ML-DFT-r2SCAN predicts that MgTi4Sn13MoO37 (P-1) (remark: without LO-TO splitting) has a maximum zone-center phonon frequency (no LO-TO splitting) of 772 cm⁻¹.
ML-DFT-r2SCAN predicts that LaY3O6 (Ia-3) (remark: without LO-TO splitting) has a maximum zone-center phonon frequency (no LO-TO splitting) of 578 cm⁻¹.
ML-DFT-r2SCAN predicts that Ta6In3N8 (P2/m) (remark: without LO-TO splitting) has a maximum zone-center phonon frequency (no LO-TO splitting) of 755 cm⁻¹.
ML-DFT-r2SCAN predicts that NaScSi2O6 (C2/c) (remark: without LO-TO splitting) has a maximum zone-center phonon frequency (no LO-TO splitting) of 1080 cm⁻¹.
ML-DFT-r2SCAN gives CAS2 (CaAl2Si2O8) (P-3c1) (remark: without LO-TO splitting) a maximum zone-center phonon frequency (no LO-TO splitting) of 1128 cm⁻¹.
ML-DFT-r2SCAN gives Fe4GeSi7 (P-1) (remark: without LO-TO splitting) a maximum zone-center phonon frequency (no LO-TO splitting) of 492 cm⁻¹.
ML-r²SCAN+rVV10 predicts that Ra3BaTe4 (P-43m) (remark: without LO-TO splitting) has a maximum zone-center phonon frequency (no LO-TO splitting) of 105 cm⁻¹.
ML-r²SCAN+U predicts that SrZr2(P2O7)2 (P-1) (remark: without LO-TO splitting) has a maximum zone-center phonon frequency (no LO-TO splitting) of 1229 cm⁻¹.
ML-r²SCAN+rVV10 predicts that KZnP (P63/mmc) (remark: without LO-TO splitting) has a maximum zone-center phonon frequency (no LO-TO splitting) of 322 cm⁻¹.
ML-r²SCAN+U gives La2ZnMoO6 (P-1) (remark: without LO-TO splitting) a maximum zone-center phonon frequency (no LO-TO splitting) of 688 cm⁻¹.
ML-r²SCAN+rVV10 predicts that K2NaSb (Cmcm) (remark: without LO-TO splitting) has a maximum zone-center phonon frequency (no LO-TO splitting) of 169 cm⁻¹.
ML-DFT-r2SCAN gives SrZn3Cd6O10 (Aem2) (remark: without LO-TO splitting) a maximum zone-center phonon frequency (no LO-TO splitting) of 557 cm⁻¹.
ML-r²SCAN+rVV10 gives tetrafluorosilane (SiF4) (P2_12_12_1) (remark: without LO-TO splitting) a maximum zone-center phonon frequency (no LO-TO splitting) of 1005 cm⁻¹.
ML-r²SCAN+rVV10 predicts that ordered MgTe0.25Se0.75 (P-43m) (remark: without LO-TO splitting) has a maximum zone-center phonon frequency (no LO-TO splitting) of 305 cm⁻¹.
ML-r²SCAN+U gives MgMnVF6 (P4_2nm) (remark: without LO-TO splitting) a maximum zone-center phonon frequency (no LO-TO splitting) of 527 cm⁻¹.
ML-DFT-r2SCAN gives SiGePb6O16 (P3m1) (remark: without LO-TO splitting) a maximum zone-center phonon frequency (no LO-TO splitting) of 803 cm⁻¹.
ML-r²SCAN+U predicts that Ag2Sr3F8 (C2/m) (remark: without LO-TO splitting) has a maximum zone-center phonon frequency (no LO-TO splitting) of 369 cm⁻¹.
ML-r²SCAN+rVV10 predicts that Tl3V6In3SiOs3S26 (P4/n) (remark: without LO-TO splitting) has a maximum zone-center phonon frequency (no LO-TO splitting) of 532 cm⁻¹.
ML-DFT-r2SCAN predicts that LaAl8Ga7F48 (P4/nbm) (remark: without LO-TO splitting) has a maximum zone-center phonon frequency (no LO-TO splitting) of 759 cm⁻¹.
ML-DFT-r2SCAN predicts that Cs4ZnNi3W6O24 (P2_13) (remark: without LO-TO splitting) has a maximum zone-center phonon frequency (no LO-TO splitting) of 992 cm⁻¹.
ML-DFT-r2SCAN gives Ni3Pt3Rh2 (Pnma) (remark: without LO-TO splitting) a maximum zone-center phonon frequency (no LO-TO splitting) of 247 cm⁻¹.
ML-r²SCAN+rVV10 gives CuAsO4 (C2/m) (remark: without LO-TO splitting) a maximum zone-center phonon frequency (no LO-TO splitting) of 744 cm⁻¹.
ML-DFT-r2SCAN gives Ho(OH)2Cl (P2_1/m) (remark: without LO-TO splitting) a maximum zone-center phonon frequency (no LO-TO splitting) of 3775 cm⁻¹.
ML-DFT-r2SCAN gives gallium monoxide (GaO) (Pbca) (remark: without LO-TO splitting) a maximum zone-center phonon frequency (no LO-TO splitting) of 677 cm⁻¹.
ML-DFT-r2SCAN predicts that SrLaCrRuO6 (P2_1) (remark: without LO-TO splitting) has a maximum zone-center phonon frequency (no LO-TO splitting) of 729 cm⁻¹.
ML-DFT-r2SCAN gives ScZrAu (Pnma) (remark: without LO-TO splitting) a maximum zone-center phonon frequency (no LO-TO splitting) of 228 cm⁻¹.
ML-DFT-r2SCAN predicts that Sc3Fe9BAs2 (Immm) (remark: without LO-TO splitting) has a maximum zone-center phonon frequency (no LO-TO splitting) of 557 cm⁻¹.
ML-r²SCAN+rVV10 predicts that SiGe2Te4Se2 (P2_1/c) (remark: without LO-TO splitting) has a maximum zone-center phonon frequency (no LO-TO splitting) of 416 cm⁻¹.
ML-r²SCAN+U gives Sr2Ti2O5 (Cc) (remark: without LO-TO splitting) a maximum zone-center phonon frequency (no LO-TO splitting) of 719 cm⁻¹.
ML-DFT-r2SCAN gives Ba3SrP4F28 (P1) (remark: without LO-TO splitting) a maximum zone-center phonon frequency (no LO-TO splitting) of 895 cm⁻¹.
ML-r²SCAN+rVV10 gives GaGe2Si4As (P-4m2) (remark: without LO-TO splitting) a maximum zone-center phonon frequency (no LO-TO splitting) of 453 cm⁻¹.
ML-DFT-HSE06 predicts that Ba2MgB3C3O9N3 (R3) (remark: without LO-TO splitting) has a maximum zone-center phonon frequency (no LO-TO splitting) of 1686 cm⁻¹.